crystal	space group	case	method	remark	result
BAmTeO6	#163	-	ML-r²SCAN+U	-	electron band mass 12 m_e
Ca9As2S6(2-1-12)	#162	-	ML-r2SCAN meta-GGA	-	VBM depth below vacuum 3.6 eV
interface between Ho0.5Zn0.5O0.76N0.33 and GaN	-	-	ML-r²SCAN with hybrid band edges	a learned potential made the glass; this method failed a lab check; 4f levels left out	conduction band discontinuity (insulator relative to the semiconductor) 0.1 eV
K2Zn(H2P2O7)2·2H2O	#2	N substitutional on O	ML-HSE06 hybrid DFT	further charges may be stable	acceptor ionization energy (0/-) 2.5 eV